Output of a DFT surrogate for real and hypothetical materials.

## junction between β-AlIn0.5Ga0.5O3 and β-Al2O3 grown on β-Al1.5In0.5O3(001)
an ML model of a dielectric-dependent hybrid+SOC results
remark: this method failed a lab check
CBM of β-Al2O3 relative to β-AlIn0.5Ga0.5O3: 1.70 eV

## junction between BaZrO3 and Ba0.5Ca0.5Zr0.25Hf0.75O3 grown on KTaO3(001)
an ML model of a dielectric-dependent hybrid+SOC results
remark: this method failed a lab check
CBM of Ba0.5Ca0.5Zr0.25Hf0.75O3 relative to BaZrO3: 0.59 eV

## PbSn0.75Ti0.25O3/La0.5Bi0.5ScO3 on SrZrO3(001)
an ML model of a dielectric-dependent hybrid+SOC results
remark: this method failed a lab check
CBM of La0.5Bi0.5ScO3 relative to PbSn0.75Ti0.25O3: 0.57 eV

## junction between β-Al0.75Ga1.25O3 and β-Al1.5Ga0.5O3 grown on β-Ga2O3(010)
an ML model of a dielectric-dependent hybrid+SOC results
remark: this method failed a lab check
CBM of β-Al1.5Ga0.5O3 relative to β-Al0.75Ga1.25O3: 0.69 eV

## junction between PbTi0.25Ge0.75O3 and PbTiO3 grown on LSAT(001)
an ML model of a dielectric-dependent hybrid+SOC results
remark: this method failed a lab check
CBM of PbTiO3 relative to PbTi0.25Ge0.75O3: -0.12 eV

## junction between NaSbO3 and KTaO3 grown on KTaO3(001)
an ML model of a dielectric-dependent hybrid+SOC results
remark: this method failed a lab check
CBM of KTaO3 relative to NaSbO3: 1.33 eV

## junction between BaTiO3 and PbZr0.75Ti0.25O3 grown on K0.5Ag0.5SbO3(001)
an ML model of a dielectric-dependent hybrid+SOC results
remark: this method failed a lab check
CBM of PbZr0.75Ti0.25O3 relative to BaTiO3: 0.68 eV

## BiAl0.5Lu0.5O3/SrTiO3 on CaHf0.75Ti0.25O3(001)
an ML model of a dielectric-dependent hybrid+SOC results
remark: this method failed a lab check
CBM of SrTiO3 relative to BiAl0.5Lu0.5O3: -0.37 eV